About these data: all values are estimated by a machine-learned model of the named method and are neither calculated nor measured. Some random noise has been added.

In this work, the complex binding energy (neutral defects, positive means attraction) for the Ca_C–Ti_C pair in carbon (Fd-3m) at the estimated HSE06 level is about 2.8 eV.
Note on a layer of TiN(001) on a substrate of molybdenum disilicide-structured WSi2(001) with O impurities at 9.7e14 cm⁻² sandwiched between them (remark: not checked against measurements): work of separation (relaxed, with the impurity staying on whichever surface gives the lower energy) with estimated r²SCAN is 1.4 J/m^2.
Within estimated HSE06, the binding energy Eb (positive means attraction) for neutral pair from neutral constituents for the In vacancy next to substitutional Y on the In site (VIn–YIn) in zinc blende indium(III) phosphide comes to about 0.28 eV.
What does estimated r2SCAN+rVV10 give for the relaxed work of adhesion of the Mo(110)/rock salt-structured NaCl(110) stack with a sheet density of 4.6e14 C atoms per cm² between the layers (remark: this method failed a lab check: a work of adhesion's change between two substrates)? 0.7 J/m^2.
Here the stepwise interstitial binding energy for the Co_i defect attached to the vacancy-centred P4V cluster in Si (remark: all defects neutral) is given by estimated HSE06 as about 3.14 eV.
For the ErBi (relaxed from COD 1539423)/Si(111) heterointerface hosting the N-on-Si substitution (remark: an idealized interface), the segregation energy (negative when the best interface site is more stable than a site inside the semiconductor) at the estimated r²SCAN level of theory is -2.20 eV.
For a system consisting of one Pd atom in an interstitial position at the junction of VSi2 and Ge(100) (remark: an idealized interface), the estimated r²SCAN dopant segregation energy is about -2.38 eV.
For the binding energy of the complex (> 0 is attractive) for neutral defects of Cu on Ge's site next to Ru on Ge's site in diamond-cubic Ge (Fd-3m), estimated HSE06 yields about 0.16 eV.
Turning to a single Li interstitial at the interface between YZn and Si(110) (remark: an idealized interface), the estimated r²SCAN segregation energy amounts to -0.3 eV.
The estimated r²SCAN number for the relaxed work of adhesion of the Mo(110)/ZrO2(101) (tetragonal zirconia type) junction incorporating 1.3e15 H atoms per square centimetre (remark: not checked against measurements) is 0.0 J/m^2.
Based on estimated HSE06, the pair binding energy (neutral defects, isolated defects minus complex) for the Cu(Si)–Pt(Si) center in diamond cubic Si (Fd-3m) is estimated at 0.6 eV.
